Estimates, from a fitted model

Columns: ML-estimated fundamental band gap [eV]; ML-estimated bulk modulus K [GPa]
zinc aluminum oxide Zn0.02Al1.98O3 (space group C2/m) | 7.71 220
Rb0.05K0.95LaGeS4 | 3.38 25
lithium sodium oxide LiNaO | 4.94 62
K2CoSe2O6 (space group R-3m) | 3.56 45
KFe0.22Te1.78O6 | 1.96 90
Cs0.1Li0.9PH2O2 | 6.51 16
Pb3BaLi2GeO10 | 2.30 90
hafnium yttrium oxide Hf0.9Y0.1O1.9 | 5.79 190